Machine-learning estimates, not calculations

formula  theory  remark  work of separation [J/m2]
film of cubic Cu(110) on cubic BaNbO3(110)  surrogate r2SCAN+rVV10  -  1.26
film of orthorhombic Ca3VN3(001) on tetragonal CuGaSe2(110)  surrogate r2SCAN+rVV10  -  1.3
film of tetragonal Zr3Si(110) on cubic HfW2(110)  surrogate r2SCAN+rVV10  -  5.08
film of orthorhombic Pd2B(110) on hexagonal WC(11-20)  surrogate r2SCAN+rVV10  -  3.13
film of cubic Cu(100) on cubic BN(110)  surrogate r2SCAN+rVV10  this method failed a lab check: work of separation  1.45
Pm-3m Ti3AlN(110) on Fm-3m LaS(100)  surrogate r2SCAN+rVV10  -  2.02
film of trigonal SiTe2(10-10) on rhombohedral ZrCl2(0001)  surrogate r2SCAN+rVV10  this method failed a lab check: work of separation  0.19
film of monoclinic ZrTe3(001) on cubic Nb3Te(100)  surrogate r2SCAN+rVV10  -  1.88